At the ML-r²SCAN+rVV10 level, NiAs2S7 in C2 shows a shear modulus of 11.4 GPa.
At the ML-r²SCAN+rVV10 level, NaBi3O8 in Cmmm shows a shear modulus of 54 GPa.